Properties predicted by machine learning for possibly hypothetical materials

Calculations on a lithium-on-magnesium substitution in ordered Mg0.5Cd0.5Te in P-4m2 (Δμ at the growth limit of lowest defect ΔHf) with ML-r2SCAN+rVV10 with HSE06 band edges (remark: further charges may be stable) yield a defect formation enthalpy with the Fermi energy at midgap of 0.21 eV.

Calculations on V4SiPb7Se12F8 in P1 with ML-r2SCAN yield a bulk modulus of 32.5 GPa.

With ML-r2SCAN+rVV10, we obtain for a (011)-oriented surface of Tl3SiTe3 in P21/c (from the bulk band edges) a valence band maximum below the vacuum level of 4.57 eV.

With ML-r2SCAN, we obtain for amorphous (SiO2)0.508(TiO2)0.362(La2O3)0.085(Y2O3)0.045 (remark: a learned potential made the glass) a predicted bandgap with tail states of 3.32 eV.